Estimates for ideal, clean interfaces

Task: estimate the estimated r²SCAN+rVV10 result for cubic LaSb(100) grown on tetragonal AgAlTe2(110) (remark: this method failed a lab check: work of separation).
Answer: work of separation 0.69 J/m²

Q: What does estimated r²SCAN+rVV10 give for cubic LaMg(110) grown on cubic Rh2P(110)?
A: The work of separation is 3.56 J/m².

Task: estimate the estimated r²SCAN+rVV10 result for tetragonal CoSn2(100) grown on cubic Ta(110).
Answer: work of separation 2.81 J/m²

Task: estimate the estimated r²SCAN+rVV10 result for hexagonal Nb3S4(10-10) grown on hexagonal BaAg5(11-21).
Answer: work of separation 1.39 J/m²